{"compound": "ZrCuGeAs", "space_group": "P4/nmm", "system": "(112) surface", "method": "ML-r2SCAN", "meta-GGA (r2SCAN) adsorption energy for *H [eV]": -0.66}
{"compound": "Ti₄CuBi₂(211)", "space_group": "I4/mcm, No. 140", "method": "ML-RPBE", "DFT (RPBE) adsorption energy for H* [eV]": -0.87}
{"compound": "Co₉Ru₉InGaSn₁₆(001)", "space_group": "Pmmm, No. 47", "method": "ML-RPBE", "DFT (RPBE) adsorption energy for H* [eV]": -0.39}
{"compound": "CoAg₆Au₁₇(101)", "space_group": "Immm, No. 71", "method": "ML-RPBE", "ΔE_ads(CO) at the RPBE level [eV]": -0.66}